compound & space group & case & theory & result \\
\hline
Cl1 Nb1 O2 & F222 & - & ML-r²SCAN & total (electronic + ionic) dielectric constant 21.2 \\
As2 O2 Sr2 Te3 & C2/m & neutral As vacancy (V_As), As-rich & ML-r²SCAN+rVV10 & defect formation enthalpy ΔH_f 1.66 eV \\
(1 1 0) Ag1 Al1 Te4 Zn2 surface & I-42m & from the bulk band edges & ML-HSE & valence band maximum below the vacuum level 5.66 eV \\
LuMnAl & P-62m & - & ML-r²SCAN & room-temperature resistivity 79 micro-ohm cm \\